Q: What does ML-r2SCAN give for Ge₄Pd₅ZnP₆ (space group Immm, no. 71)?
A: The lowest free-carrier plasma energy is 2.60 eV.

Q: What does ML-r2SCAN+rVV10 give for In (101) with a ZrAl₃ (101) overlayer?
A: The interfacial contact potential is 0.36 eV.

Q: What does ML-r2SCAN+rVV10 give for ZnDyAlTe₃S (space group P1, no. 1)?
A: The theoretical minimum κ_L is 0.443 W/m-K.

Task: estimate the ML-r2SCAN result for CrMg₂Zn (space group P4/mmm, no. 123).
Answer: optical dielectric constant (imaginary part, 633 nm) 21.2